Estimates for ideal, clean interfaces

Crystal  Theory  Work of separation [J/m²]
Pnnm CuSe2(001) on Im-3m Fe(100)  ML-estimated r²SCAN+rVV10  2.51
Fm-3m VH2(111) on Fm-3m Cu(110)  ML-estimated r²SCAN+rVV10  2.35
F-43m InSb(111)A on P-42_1m BaTe3(101)  ML-estimated r²SCAN+rVV10  0.49
I41/amd TiO2(112) on Pa-3 FeS2(100)  ML-estimated r²SCAN+rVV10  1.05